- MgZr3Zn4Pt (Iba2): ML-r2SCAN unscreened plasma energy of the conduction electrons 2.67 eV